Crystal; Space group; System; Method; Result
Ba2SnO4; Pnma, #62; -; ML-DD-r²SCANH with spin-orbit coupling; estimated bandgap energy 5.9 eV
LaAsO4; I41/amd, #141; temperature: 300; ML-r²SCAN; r2SCAN-BTE orientationally averaged lattice thermal conductivity at 300 K in the isotopically pure limit 9 W m⁻¹ K⁻¹